ML-r²SCAN+rVV10 gives P3_221 SiO2 (01-11) covered by P4_2/mnm IrO2 (110), coincidence cell 2 (remark: this method failed a lab check) a work per unit area to separate the interface into two free surfaces of 1.84 J m⁻².

ML-DFT-r2SCAN gives crystalline Nb3Pt on an a-HfO2 substrate, with 7 interfacial O atoms per nm² (remark: a learned potential made the glass; this method failed a lab check) an effective work function of 4.19 eV.

ML-DFT-r2SCAN gives LaBr2F (space group Pnma) (remark: without LO-TO splitting) an ω_max(Γ) of 325 cm⁻¹.

ML-r²SCAN+rVV10 predicts that RbMn2TlCr2Te8 (space group #115) has a rigidity modulus of 10.9 GPa.

ML-r²SCAN+rVV10 with HSE06 band edges gives the Fd-3m Bi2Sn2O7 (110)/R-3m MgB9N (0001) interface a valence band step from MgB9N to Bi2Sn2O7 of -1.99 eV.

ML-DFT-r2SCAN predicts that Pb2ZrO6 (space group #60) has a bulk modulus K of 144 GPa.

ML-r²SCAN+rVV10 gives HfAs (space group Fm-3m) a bulk modulus K of 142 GPa.

an ML model of the study of adsorption in HSE06+D4 (starting from r²SCAN's structures) gives the (110) NiIrGa2 surface (space group #26) a H adsorption energy (HSE06+D4) of -0.65 eV.

ML-r²SCAN+rVV10 predicts that amorphous C46S33Si10N11 at 1.987 g/cm³ (remark: a learned potential made the glass) has an energy of formation ΔE_f of 0.08 eV atom⁻¹.

ML-DFT-r2SCAN gives Na2NiS2 (space group #36) a bulk modulus K of 43.1 GPa.

ML-r²SCAN+rVV10 predicts that Cmcm Zr3AlN (010) covered by P-3m1 CaMg2As2 (10-11) (remark: this method failed a lab check) has a work per unit area to separate the interface into two free surfaces of 1.90 J m⁻².

ML-DFT-r2SCAN predicts that Cs2Mg3H8 (space group #12) has a valence-band hole effective mass of 1.63 m₀.

ML-DFT-r2SCAN gives Mg2Ti3Co3B3As3 (space group #12) a predicted E_g of 0.00 eV.

ML-DFT-r2SCAN predicts that NaAgSiF6 (space group #149) has a CBM effective mass of 0.64 m₀.

ML-DFT-HSE06 gives Cs2CdTiO4 (space group #82) a predicted E_g of 4.64 eV.

ML-r²SCAN+rVV10 predicts that Ba3TlGeTe2F7 (space group #146) has a predicted E_g of 2.14 eV.